These calculated values have been blurred a little, so none is exact

formula	symmetry	system	theory	result
monoclinic HfO2	-	In on Hf's site next to Zr on Hf's site	approximate HSE06	binding energy associated with In_Hf(-1) + Zr_Hf(0) → In_Hf–Zr_Hf(-1) -0.18 eV
β-Ga2O3	C2/m	Sn on Ga's site next to a vacancy of O	approximate HSE06	E_B (neutral) 0.45 eV